Machine-learning estimates, not calculations

We ran ML-estimated HSE06 on Ge on the B site paired with a B vacancy in charge state 0 in BAs (zinc-blende) and found that its migration energy is 3.98 eV. We ran ML-predicted HSE06 on a complex of substitutional Cl on the O sublattice and a Mo_Ga substitution in beta-Ga2O3 [C2/m] and found that its binding energy (positive if they attract) (Cl_O(+1) + Mo_Ga(+2) → Cl_O–Mo_Ga(+3)) is -1.03 eV.